Estimated by a model fitted to DFT

compound  functional  remark  work of separation (WoS) [J m-2]
hexagonal Be(0001)/orthorhombic NiSi(001)  ML-predicted r2SCAN+rVV10  -  2.85
cubic CuCl(110)/orthorhombic SrN6(001)  ML-predicted r2SCAN+rVV10  -  0.44
tetragonal NbAs(001)/monoclinic InTaO4(11-1)  ML-predicted r2SCAN+rVV10  this method failed a lab check: work of separation  2.82
C2/m BaBiO3(10-1) on F-43m ErNiSb(110)  ML-predicted r2SCAN+rVV10  -  2.87
tetragonal Nb4O5(201)/cubic CoGa(111)  ML-predicted r2SCAN+rVV10  -  2.96
cubic Pd(100)/orthorhombic CuTe(001)  ML-predicted r2SCAN+rVV10  -  1.93
cubic Nb3Au(110)/cubic MgPd(110)  ML-predicted r2SCAN+rVV10  -  2.99
hexagonal K3Bi(10-11)/tetragonal Ca4P2O(110)  ML-predicted r2SCAN+rVV10  -  0.72